The F<sub>O</sub> defect in tetragonal Li<sub>2</sub>CaGeO<sub>4</sub> (I-42m) was studied in ML-r2SCAN with HSE06 band edges (remark: further charges may be stable), where its (+/0) thermodynamic transition level above the valence band edge equals 4.40 eV.
Within ML-r2SCAN meta-GGA, α-SrUO<sub>4</sub> is found to have an elastic shear modulus of 66 GPa.
tetragonal gallium iridium tungsten oxide GaIrWO<sub>6</sub> (P4<sub>2</sub>nm) was studied in ML-r2SCANh, where its ΔE<sub>f</sub> equals -1.77 eV per atom.
Within ML-r2SCAN meta-GGA, tetragonal barium palladium oxide Ba<sub>3</sub>Pd<sub>2</sub>O<sub>7</sub> (I4/mmm) is found to have a bulk modulus K of 119 GPa.
triclinic barium calcium silver fluoride BaCa<sub>2</sub>AgF<sub>8</sub> (P-1) was studied in ML-HSE06 hybrid DFT, where its ion-clamped dielectric constant equals 2.35.
monoclinic Mg<sub>4</sub>SiTe<sub>6</sub> (Cc) was studied in ML-r2SCAN and r2SCAN+rVV10, where its ion-clamped dielectric constant equals 6.14.
Within ML-r2SCAN meta-GGA, trigonal potassium thallium rhenium fluoride KTlReF<sub>6</sub>(2-1-12) (P-31c) is found to have an ionisation energy of 4.91 eV.
Within ML-r2SCAN+rVV10 with HSE06 band edges, the Fm-3m SnF<sub>3</sub>(100)/R-3m LiRhO<sub>2</sub>(0001) interface is found to have a ΔE<sub>v</sub> (SnF<sub>3</sub> relative to LiRhO<sub>2</sub>) of -1.83 eV.
a-GeTeSe (atomic ratio Ge:Te:Se = 37:47:16) was studied in ML-r2SCAN meta-GGA (remark: a learned potential made the glass), where its static k value equals 22.0.
The Cu<sub>Hf</sub> defect in cubic hafnium sulfide HfS<sub>2</sub> (Fd-3m) was studied in ML-HSE06 hybrid DFT (remark: further charges may be stable), where its (+/0) thermodynamic transition level above the valence band edge equals 0.21 eV.
Within ML-HSE06 with spin-orbit coupling where it matters, over all directions, Ag2SiS2Se (Cmc21) is found to have an electron effective mass m* of 0.232 m0.
Sr2OSe (P4/nmm) (at 300 K) was studied in ML-r2SCAN+rVV10, where its isotopically pure κ<sub>ph</sub> equals 4.8 W/(m·K).
Within ML-r2SCAN with HSE06 band edges, InAlAs<sub>2</sub>(001) covered by ZrCr<sub>2</sub> (remark: this method failed a lab check) is found to have a φ<sub>Bn</sub> of 0.48 eV.
Within ML-r2SCAN+rVV10 with HSE06 band edges, a CuPd(110)/Al-terminated LiAlO<sub>2</sub>(101) stack is found to have a φ<sub>Bn</sub> of 3.56 eV.
hexagonal tin sulfide Sn<sub>2</sub>S(10-12) (P6<sub>3</sub>/mmc) was studied in ML-r2SCAN meta-GGA, where its surface energy σ equals 0.19 J/m².
Within ML-r2SCAN+rVV10, a-Zn<sub>25.4</sub>In<sub>7.3</sub>Ge<sub>6.5</sub>Sn<sub>3.9</sub>O<sub>57</sub> (remark: a learned potential made the glass) is found to have an energy of formation ΔE<sub>f</sub> of -1.67 eV per atom.